Machine-learning estimates, not calculations

Pt(111) on Ta-ended Ta2B(001) (CuAl2 structure)
functional: ML-estimated r2SCAN+rVV10
remark: this method has passed no lab check, and failed one on pairs that react
W_sep: 6.01 J/m^2

Fm-3m Th(100) on P-3m1 Ta2C(10-10)
functional: ML-estimated r2SCAN+rVV10
W_sep: 4.08 J/m^2

Im-3m Fe(100) on Fm-3m ScSe(100)
functional: ML-estimated r2SCAN+rVV10
W_sep: 1.99 J/m^2

tetragonal Y₂BiO₂(001)/cubic Fe₃O₄(100) interface
functional: ML-estimated r2SCAN+rVV10
W_sep: 2.92 J/m^2

tetragonal Pd₄S(110)/tetragonal Hf₃Si₂(100) interface
functional: ML-estimated r2SCAN+rVV10
W_sep: 5.46 J/m^2

monoclinic TiS₃(001)/cubic Ag₂O(100) interface
functional: ML-estimated r2SCAN+rVV10
W_sep: 0.75 J/m^2

P-62m TaN(10-10) on Fm-3m NaBr(100)
functional: ML-estimated r2SCAN+rVV10
remark: this method failed a lab check: work of separation
W_sep: 0.9 J/m^2

cubic SrPd₂(110)/face-centered cubic Au(110) interface
functional: ML-estimated r2SCAN+rVV10
W_sep: 2.5 J/m^2

tetragonal Ta₂Ni(101)/β-Co(111) interface
functional: ML-estimated r2SCAN+rVV10
W_sep: 4.56 J/m^2

tetragonal YB₄(001)/pyrochlore Bi₂Ru₂O₇(100) interface
functional: ML-estimated r2SCAN+rVV10
W_sep: 4.33 J/m^2

tetragonal TiAl₃(001)/cubic LaMg(110) interface
functional: ML-estimated r2SCAN+rVV10
W_sep: 2.45 J/m^2

I41/amd Mo2N(001) on Pm-3m SrMg(111)
functional: ML-estimated r2SCAN+rVV10
W_sep: 2.14 J/m^2

monoclinic Nb₂O₅(001)/orthorhombic PbBr₂(101) interface
functional: ML-estimated r2SCAN+rVV10
W_sep: 0.43 J/m^2

rhombohedral LaAlO₃(101̄4)/orthorhombic FeP₂(010) interface
functional: ML-estimated r2SCAN+rVV10
W_sep: 1.12 J/m^2

anti-ThCr2Si2-type Gd₂BiO₂(001)/rhombohedral Zr₃O(101̄1) interface
functional: ML-estimated r2SCAN+rVV10
W_sep: 2.77 J/m^2

tetragonal MnPd(110)/hexagonal GaN(101̄0) interface
functional: ML-estimated r2SCAN+rVV10
remark: this method failed a lab check: work of separation
W_sep: 2.2 J/m^2